monoclinic RbNa3Ta2O7 (C2/c), Gd substitutional on Na, at the chemical potential limit most favorable to the defect
functional: ML-r2SCAN with HSE06 band edges
remark: further charges may be stable
formation energy for EF in the middle of the band gap: -1.37 eV

tetragonal HgZnBr4 (I-4), Se substitutional on Br
functional: an ML model of the study of a defect (r2SCAN+rVV10, against HSE06's band edges)
remark: further charges may be stable
defect formation energy for a midgap Fermi level, minimized over the allowed atomic chemical potentials: 1.29 eV

gamma-magnesium orthogermanate, Al substitutional on Mg
functional: an ML model of the study of a defect (r2SCAN, against HSE06's band edges, with one trapped carrier's self-interaction removed)
remark: further charges may be stable
defect formation energy for a midgap Fermi level, minimized over the allowed atomic chemical potentials: -0.51 eV

orthorhombic Si2(CN2)N2 (Aea2), interstitial K atom
functional: an ML model of the study of a defect (r2SCAN, against HSE06's band edges, with one trapped carrier's self-interaction removed)
remark: further charges may be stable
defect formation energy for a midgap Fermi level, minimized over the allowed atomic chemical potentials: 2.03 eV

monoclinic Ag2HgGeTe3S (Cm), Ca substitutional on Ag
functional: an ML model of the study of a defect (r2SCAN+rVV10, against HSE06's band edges)
remark: further charges may be stable
defect formation energy for a midgap Fermi level, minimized over the allowed atomic chemical potentials: 1.33 eV

PtSi64 (R-3m), interstitial H
functional: an ML model of the study of a defect (r2SCAN, against HSE06's band edges)
remark: further charges may be stable
defect formation energy for a midgap Fermi level, minimized over the allowed atomic chemical potentials: 1.52 eV

tetragonal MgZn4O5 (I-4m2), Zn vacancy defect, at the chemical potential limit most favorable to the defect
functional: ML-r2SCAN with HSE06 band edges
remark: further charges may be stable
formation energy for EF in the middle of the band gap: 3.90 eV

tetragonal ZnSrS2 (I-42d), S vacancy defect, at the chemical potential limit most favorable to the defect
functional: ML-r2SCAN with HSE06 band edges
remark: further charges may be stable
formation energy for EF in the middle of the band gap: 1.63 eV

cubic cadmium sulfide (F-43m), interstitial K atom
functional: an ML model of the study of a defect (r2SCAN, against HSE06's band edges)
remark: further charges may be stable
defect formation energy for a midgap Fermi level, minimized over the allowed atomic chemical potentials: 1.00 eV

monoclinic BaBiBSe4 (C2/m), P substitutional on Bi, at the chemical potential limit most favorable to the defect
functional: ML-r2SCAN with HSE06 band edges
remark: further charges may be stable
formation energy for EF in the middle of the band gap: 0.68 eV

InAl7N8 (Cm), Al on In's site, in the growth that favours it most
functional: ML-r2SCAN with HSE06 band edges
remark: further charges may be stable
formation energy for EF in the middle of the band gap: -0.56 eV

monoclinic HgZn2Be2S5 (P21), F substitutional on S
functional: an ML model of the study of a defect (r2SCAN+rVV10, against HSE06's band edges, with one trapped carrier's self-interaction removed)
remark: further charges may be stable
defect formation energy for a midgap Fermi level, minimized over the allowed atomic chemical potentials: 1.63 eV